Al6GaTi2 (C2/m)
functional: ML-DFT (r2SCAN)
width of the hyperbolic region: 0.000 eV

In4ZrY3 (P2/c)
functional: ML-DFT (r2SCAN)
width of the hyperbolic region: 0.000 eV

PdCaAs (Pnma)
functional: ML-DFT (r2SCAN)
width of the hyperbolic region: 0.000 eV

Ti2AlCdAu4 (C2/c)
functional: ML-DFT (r2SCAN)
width of the hyperbolic region: 0.000 eV

CdHg2Se2 (R-3m)
functional: ML-DFT (r2SCAN)
width of the hyperbolic region: 0.006 eV

Al2Rh5Ti (I4/mmm)
functional: ML-DFT (r2SCAN)
width of the hyperbolic region: 0.000 eV

Ba3Sr3Zn18Pt4 (R3)
functional: ML-DFT (r2SCAN)
width of the hyperbolic region: 0.000 eV

NiUC2 (P4/nmm)
functional: ML-DFT (r2SCAN)
width of the hyperbolic region: 0.000 eV

Y3SiIr7Au11 (R3m)
functional: ML-DFT (r2SCAN)
width of the hyperbolic region: 0.000 eV

HfNi2 (I41/amd)
functional: ML-DFT (r2SCAN)
width of the hyperbolic region: 0.000 eV

PtCoPr (Pnma)
functional: ML-DFT (r2SCAN)
width of the hyperbolic region: 0.000 eV

AlGa2Ag5 (Immm)
functional: ML-DFT (r2SCAN)
width of the hyperbolic region: 0.000 eV

Mg2Ir3Sr (P2/m)
functional: ML-DFT (r2SCAN)
width of the hyperbolic region: 0.000 eV

Sc2GaLa (P4/mmm)
functional: ML-DFT (r2SCAN)
width of the hyperbolic region: 0.000 eV

GaCu3Y4 (R-3m)
functional: ML-DFT (r2SCAN)
width of the hyperbolic region: 0.000 eV

Ga5Zn3NpMg3 (P1)
functional: ML-DFT (r2SCAN)
width of the hyperbolic region: 0.000 eV